# ML estimates for materials that may not exist

Formula; Symmetry; Method; ħω_p (intraband, unscreened) [eV]
Mg4InSn; C2/c; ML-r2SCAN meta-GGA; 5.25